According to ML-r2SCAN, Np2PuZrP4 (P2/m, No. 10) has a P(E_F) of 39 %.
According to ML-r2SCAN, Tb2Ga4Ag3Au (Cm) has an elastic constant C66 of 35 GPa.
According to ML-r2SCAN+rVV10, GePt3S8 (R-3m, No. 166) has an equivalent Debye temperature for the first phonon frequency moment of 477 K.
According to ML-r2SCAN, BiSrS2Cl (Pnma, No. 62) has an estimated dE_g^dir/d ln V of -0.7 eV.
At the ML-HSEsol level, Cr16O7Cl16F (Pm, No. 6) shows an estimated band-gap energy (incl. SOC) of 2.6 eV.
At the ML-r2SCAN+U+rVV10 level, Na2VCl4 (C2/m) shows an electron DOS effective mass of 8 mₑ.
According to ML-r2SCAN, Sc3Pd12Zn (P4/mmm, No. 123) has a ρ_calc of 10 g/cm^3.
At the ML-r2SCAN+rVV10 shifted to the HSE06 gap level, C9H10N2OS (P21, No. 4) shows a n(589 nm) of 1.9.